TiCo4Ga (F-43m) | ML-DFT (r2SCAN) | reflectance (450 nm) 57.0 %
Pd$_2$GeAg$_6$ (C2/m) | ML-DFT (r2SCAN) | reflectance (450 nm) 54.4 %
Ag$_2$PdGa$_3$ (P4/mmm) | ML-DFT (r2SCAN) | reflectance (450 nm) 67.8 %
ScTiHf (I4mm) | ML-DFT (r2SCAN) | reflectance (450 nm) 48.8 %
Bi$_2$PtIn (P4/mmm) | ML-DFT (r2SCAN) | reflectance (450 nm) 63.8 %
UMn8Al4 (I4/mmm) | ML-DFT (r2SCAN) | reflectance (450 nm) 51.3 %
Y$_2$Al$_{22}$Ni$_9$Rh (P$\bar{4}$m2) | ML-DFT (r2SCAN) | reflectance (450 nm) 52.4 %
CaMo$_6$S$_8$ (R$\bar{3}$) | ML-DFT (r2SCAN) | reflectance (450 nm) 41.6 %
Sr$_3$NiGePt (Pmmm) | ML-r²SCAN+rVV10 | reflectance (450 nm) 41.7 %
Hf3Ni8Cu (R3m) | ML-DFT (r2SCAN) | reflectance (450 nm) 53.7 %
ordered Hf$_{0.5}$Ti$_{0.5}$Nb$_7$ (Cmmm) | ML-DFT (r2SCAN) | reflectance (450 nm) 53.1 %
TiV$_9$ (P4/mmm) | ML-DFT (r2SCAN) | reflectance (450 nm) 52.1 %
CaIrSn (P-62m) | ML-DFT (r2SCAN) | reflectance (450 nm) 45.2 %
Mn3Si6NiBi2Rh4 (I-4) | ML-DFT (r2SCAN) | reflectance (450 nm) 49.2 %
HfAu$_4$Zn$_5$ (P4/mmm) | ML-DFT (r2SCAN) | reflectance (450 nm) 56.2 %
CaPtBiAs (Cmcm) | ML-r²SCAN+rVV10 | reflectance (450 nm) 44.9 %
Zr3V8Mo (R-3m) | ML-DFT (r2SCAN) | reflectance (450 nm) 60.7 %
La$_5$Sc$_{10}$Pd$_3$Ru$_6$ (P$\bar{4}$2$_1$m) | ML-DFT (r2SCAN) | reflectance (450 nm) 51.5 %
Ni$_2$Zn$_3$Ge (Fd$\bar{3}$m) | ML-DFT (r2SCAN) | reflectance (450 nm) 54.8 %
SrInAg4Sn3Pd4 (Ima2) | ML-DFT (r2SCAN) | reflectance (450 nm) 51.7 %
CaPt2In4 (R-3m) | ML-DFT (r2SCAN) | reflectance (450 nm) 47.2 %
Zr$_7$Ni$_2$Pt$_2$ (Imm2) | ML-DFT (r2SCAN) | reflectance (450 nm) 50.7 %
CrPd6Cu5 (Cmmm) | ML-DFT (r2SCAN) | reflectance (450 nm) 59.1 %
CrH$_{16}$Pd$_{16}$Au$_7$ (I4$_1$md) | ML-DFT (r2SCAN) | reflectance (450 nm) 46.7 %